# Values estimated by a neural network for possibly hypothetical materials (not simulated directly)

[ML-r²SCAN+U] La3Be2As3O14 (R-3m, #166), neutral O-site vacancy, oxygen-rich environment: change of net moment = 0.0 μB
[ML-r²SCAN+U+rVV10] LaAgO3 (Pmmn, #59): predicted least direct gap = 1.4 eV
[ML-DFT (r2SCAN)] Si2Co3Ir3 (P-6m2, #187): reflectance (450 nm) = 55 %
[ML-DFT (r2SCAN)] Ag2GdInO6 (Fm-3m, #225): permittivity at 633 nm (ε1) = 3